Rough figures, taken from calculations and perturbed at random

Q: What does approximate HSE06 give for a N atom occupying an O site next to Sc at a Hf site in polar orthorhombic HfO2 (Pca21) (remark: the host may rearrange around N_O–Sc_Hf(+4); N_O–Sc_Hf(+4) may not be converged)?
A: The transition level for +4/+3 relative to the VBM is 0.63 eV.